Predictions of a model fitted to DFT for possibly hypothetical materials (not simulated directly):

With ML-r²SCAN+rVV10, we obtain for amorphous Hf66Si23Nb11 oxide (remark: a learned potential made the glass) a Young modulus of 114 GPa.
Calculations on Mn3Sb2O4I4 (Cmce, #64) with ML-r²SCAN+U+rVV10 and HSE06 yield an ε∞ of 4.47.
With ML-r²SCAN+rVV10, we obtain for Rb3Co9In3Sn8 (P-6m2) a bulk modulus B of 32.7 GPa.
Calculations on a neutral vacancy on the oxygen sublattice in Y2MgZrO (P4/mmm, #123) (O-rich regime) with ML-r2SCAN meta-GGA yield a ΔEf of 6.88 eV.
Calculations on the Al3Sc (111)/B-type pentoxide-type Ta2O5 (100) interface with ML-r²SCAN+rVV10 with HSE06 band edges yield an Ec − EF at the interface of 0.58 eV.
With ML-r²SCAN+rVV10, we obtain for Cs4Zr3Se14 (C2/c, #15) a me* of 1.42 m₀.
With ML-r2SCAN meta-GGA, we obtain for Mg9Al3Zn3As3Pd5 (P4/nbm, #125) a free-carrier plasma frequency of 3.92 eV.
Calculations on Al7TlGa8N16 (I4mm, #107) with ML-HSE06 with spin-orbit coupling where it matters, over all directions yield a me* of 0.30 m₀.